ML estimates for known or invented materials:

We ran ML-HSE06 on a learned potential's paths on O vacancy diffusion in Bi₂O₃ (bismuth trioxide) [#166] (ion charge: -2, path: the easiest) and found that its activation barrier for hopping is 0.6 eV. When Ba₃Zn₃Te₂Br₁₆ [#52] is calculated with ML-r2SCAN meta-GGA, the G-modulus is 7 GPa.